Task: estimate the ML-r2SCAN with HSE06 band edges result for AuSn on H-terminated diamond(110) (remark: this method failed a lab check).
Answer: electron barrier 4.9 eV

Q: What does ML-r2SCAN with HSE06 band edges give for the AuSb2/Si(110) contact, with segregated Mg (remark: this method failed a lab check)?
A: The electron barrier is 0.6 eV.

Task: estimate the ML-r2SCAN with HSE06 band edges result for the NiGe/3C-SiC(110) contact (remark: this method failed a lab check).
Answer: electron barrier 0.7 eV

Q: What does ML-r2SCAN with HSE06 band edges give for the Ti4P3/GaN(000-1) contact (remark: this method failed a lab check)?
A: The electron barrier is 0.7 eV.

Task: estimate the ML-r2SCAN with HSE06 band edges result for the LaSi/α-Ga2O3(0001) contact (remark: this method failed a lab check).
Answer: electron barrier 0.0 eV

Task: estimate the ML-r2SCAN with HSE06 band edges result for the HfNi2Si2/ZnO(10-10) contact (remark: this method failed a lab check).
Answer: electron barrier -0.3 eV

Q: What does ML-r2SCAN with HSE06 band edges give for Nb3Pt on c-BN(110) (remark: this method failed a lab check)?
A: The electron barrier is 3.0 eV.

Q: What does ML-r2SCAN with HSE06 band edges give for the V2C/CdS(0001) contact (remark: this method failed a lab check)?
A: The electron barrier is -0.2 eV.

Task: estimate the ML-r2SCAN with HSE06 band edges result for the Lu5Si3/Si(111) contact, with segregated Sr (remark: this method failed a lab check).
Answer: electron barrier 0.3 eV

Q: What does ML-r2SCAN with HSE06 band edges give for the LaZn4/Ge(111) contact (remark: this method failed a lab check)?
A: The electron barrier is 0.5 eV.

Q: What does ML-r2SCAN with HSE06 band edges give for the PdGa/Si(111) contact, with segregated Al (remark: this method failed a lab check)?
A: The electron barrier is 0.7 eV.

Task: estimate the ML-r2SCAN with HSE06 band edges result for the Nb3Ir/AlAs(001) contact (remark: this method failed a lab check).
Answer: electron barrier 0.8 eV